Machine-learning estimates, not calculations

| crystal | symmetry | case | functional | result |
|---|---|---|---|---|
| corundum aluminium oxide | R-3c | migration of the Sn interstitial, charge state +2 | ML-estimated r²SCAN | migration barrier 2.51 eV |
| Y3Al5O12 | Ia-3d | As migration by the vacancy mechanism, garnet, on O's site, paired with a vacancy of O, charge +1 | ML-predicted r²SCAN | migration barrier 2.25 eV |
| molybdenum | - | vacancy-assisted diffusion of substitutional F on Mo sites | surrogate r²SCAN | migration barrier 1.2 eV |
| zinc-blende SiGe | - | H–Co defect pair (H_i–Co_i), compositionally ordered alloy | ML-HSE06 | complex binding energy for Co_i^1+ + H_i^1+ -> (Co_i-H_i)^2+ (positive means attraction) -0.09 eV |